compound & symmetry & system & method & remark & result \\
\hline
BaHgSiSe4 & Ama2 & - & ML-r²SCAN & - & bulk modulus 29.7 GPa \\
Mo(110) on ZrO2(210) (polar orthorhombic hafnia structure) & - & - & ML-r2SCAN+rVV10 with HSE06 band edges & - & electron barrier 1.58 eV \\
Mg3WN4 & Pmn2_1 & Li_Mg center & ML-r2SCAN with HSE06 band edges & further charges may be stable & transition level above valence band (0/-1) 0.77 eV \\
La gate on a-ZrO2 & - & - & ML-r²SCAN & a learned potential made the glass; this method failed a lab check & effective work function 3.60 eV \\
Cs5PuO6 & C2/m & - & ML-r2SCAN and HSE06 & - & electronic permittivity 3.38 \\
Ta2MnCo3 & R-3m & - & ML-r²SCAN & - & plasma frequency 2.97 eV \\
CaTi5O11(011) surface & P2_1/c & - & ML-r²SCAN & - & surface energy 0.95 J/m2 \\
fcc silver & - & dilute Ba impurity & ML-r²SCAN & - & heat of solution from its element 1.05 eV \\
Ir2TaAl & I4/mmm & (001) surface & ML-r²SCAN & - & work function 4.40 eV \\
CdAlSbSe & R3m & (11-20) surface & ML-r2SCAN+rVV10 & - & ionization potential 5.36 eV \\
Mg2Ni3O5 & Immm & (013) surface & ML-r2SCAN+U & - & ionization potential 4.92 eV \\
P3N5 (triphosphorus pentanitride) & Imm2 & - & ML-r²SCAN & - & static dielectric constant 9.3 \\
Ti6AgIn5 & Cmmm & - & ML-r²SCAN & - & bulk modulus 102 GPa \\
fcc rhodium & - & dilute Y impurity & ML-r²SCAN & - & heat of solution from its element -1.12 eV \\
Ca4Sr5B6N12 & P-43m & - & ML-HSE06 & - & estimated band gap 3.26 eV \\
single-layer BiOBr/Bi(01-12) & - & - & ML-r2SCAN+rVV10 & - & unrelaxed work of separation 0.25 J/m² \\
cubic HoAs(100) contact to monoclinic ScAl3N4(010) [wurtzite (11-20)] & - & - & ML-r2SCAN+rVV10 with HSE06 band edges & this method failed a lab check; 4f levels left out & electron barrier 2.38 eV \\
Cs2Sc2Tl3Sb3I20 & C2/m & - & ML-r2SCAN+rVV10 & - & formation energy -0.91 eV/atom \\
P6222 NbSi2(0001) on R-3c Ga2O3(0001) & - & - & ML-r2SCAN+rVV10 with HSE06 band edges & this method failed a lab check & electron barrier 0.97 eV \\
non-crystalline Si–Al–O–N (32.4 at.% Si, 10.8 at.% Al, 8.5 at.% O and 48.3 at.% N) & - & - & ML-r2SCAN+rVV10 & a learned potential made the glass & formation energy -1.39 eV/atom \\
amorphous Ni56Si44 & - & - & ML-r²SCAN & a learned potential made the glass & density 6.54 g/cm³ \\
CuBa & P21/c & - & ML-r²SCAN & - & formation energy -0.02 eV/atom \\
LaPt2 on BAs(110) & - & - & ML-r2SCAN with HSE06 band edges & this method failed a lab check & electron barrier 1.50 eV \\
Th4BeHg7Te2S14 & P2/m & - & ML-HSE06 & - & estimated band gap 2.15 eV \\